crystal & space group & system & theory & remark & result \\
\hline
tin in copper at 700 K & - & - & ML-r²SCAN & - & intergranular segregation free energy -0.61 eV \\
(21-30)-oriented Cu$_4$Zr$_3$Si$_2$ surface & P-62m & - & ML-r²SCAN & - & surface energy per unit area 2.16 J/m² \\
Mn$_3$YTb$_2$B$_3$O$_{15}$ & Pm-3 & - & ML-r2SCAN+U & - & compression modulus 200 GPa \\
GePTe in bilayer form & - & - & ML-r2SCAN+rVV10 & this method failed a lab check & interfacial work of separation 0.292 J/m² \\
Cr$_4$Ta$_2$Hf$_9$P$_3$Se$_{21}$ & Cm & - & ML-r2SCAN+rVV10 & - & compression modulus 57 GPa \\
Rb3NpCd4Bi3Au2 & C2/m & (310) surface & ML-GGA-PBEsol & - & surface energy per unit area 0.42 J/m² \\
ordered SrTe$_{0.5}$S$_{0.5}$ & R-3m & - & ML-HSE06 & - & estimated energy gap 2.36 eV \\
PtSi on GaN(000-1) & - & - & ML-r2SCAN with HSE06 band edges & this method failed a lab check & barrier height Φ$_{Bn}$ 0.70 eV \\